Rough figures, taken from calculations and perturbed at random

[approximate HSE06] α-Al2O3, vacancy on the O sublattice directly beside Y on the Al sublattice: defect-pair binding energy for Y_Al(0) + v_O(0) → Y_Al–v_O(0) = 0.38 eV
[approximate HSE06] wurtzite GaN, C substituting for N paired with a F_N substitution: neutral complex dissociation energy = 2.67 eV
[approximate HSE06] monoclinic HfO2, Lu on Hf's site next to W on Hf's site: neutral complex dissociation energy = 3.61 eV
[approximate HSE06] SiGe, ordered as zinc blende (the real alloy is random), nearest-neighbor pair of a F atom at an interstitial site and Sn in place of one Ge atom (remark: Sn_Ge(0) can rearrange into a lower defect; F_i(+1) can rearrange into a lower defect; F_i can rearrange into a lower defect): binding energy (positive if they attract) (Sn_Ge(0) + F_i(+1) → Sn_Ge–F_i(+1)) = -0.07 eV
[approximate HSE06] h-BN, boron vacancy paired with the nitrogen vacancy (remark: v_B can rearrange into a lower defect): binding energy with pair and constituents neutral = 6.3 eV
[approximate HSE06] 4H-SiC, Cl in place of one C atom next to a C vacancy: binding energy (positive if they attract) (Cl_C(+2) + v_C(0) → Cl_C–v_C(+2)) = 2.46 eV
[approximate HSE06] litharge-type SnO, F on O's site next to Ga on Sn's site: binding energy (positive if they attract) (Fermi level at the conduction band's bottom) = 0.61 eV
[approximate HSE06] HfZrO4 [Pc], nearest-neighbour pair of the O vacancy and a vacancy on the O sublattice, an ordered alloy: neutral complex dissociation energy = 0.12 eV
[approximate HSE06] β-Si3N4, empty Si lattice site with O at an interstitial site as its nearest neighbour (remark: the host may rearrange around v_Si–O_i(-5); v_Si–O_i(-5) may not be converged; v_Si–O_i can rearrange into a lower defect; v_Si can rearrange into a lower defect; the host may rearrange around O_i(-2)): pair binding energy (v_Si(-3) + O_i(-2) → v_Si–O_i(-5)) = -0.84 eV
[approximate HSE06] InGaZnO4 [P2/m], Al_Ga-Sn_In pair, an ordered alloy: binding energy associated with Al_Ga(0) + Sn_In(+1) → Al_Ga–Sn_In(+1) = -0.15 eV
[approximate HSE06] zincite (ZnO), hydrogen interstitial beside lithium in place of one zinc atom (remark: Li_Zn probably holds its hole too weakly here): complex binding energy for total charge 0 = 1.21 eV
[approximate HSE06] zinc-blende GaP, complex of the P monovacancy and the Ga monovacancy at nearest-neighbour separation (remark: the host may rearrange around v_Ga–v_P(-4); v_Ga can rearrange into a lower defect; v_P can rearrange into a lower defect): complex binding energy, v_Ga(-3) + v_P(-1) → v_Ga–v_P(-4) = 0.8 eV